Estimates from a network trained on simulations for possibly hypothetical materials (not calculations)

Crystal, Space group, Method, Static relative permittivity
CaGaO(BO3), #62, ML-DFT (r2SCAN), 9
FeInO3, #215, ML-r2SCAN+U and HSE06, 18
Ba2GaSbO6, #14, ML-DFT (r2SCAN), 21
BaV2O2F8, #2, ML-r2SCAN and r2SCAN+rVV10, 8
CeAgPO, P4/nmm, ML-DFT (r2SCAN), 53
CuZn2GaSe4, #121, ML-r2SCAN and r2SCAN+rVV10, 10
Sr2Ca(LaO4)2·H2O, #11, ML-DFT (r2SCAN), 17
RaV2O6, #55, ML-hybrid DFT (HSE06), 26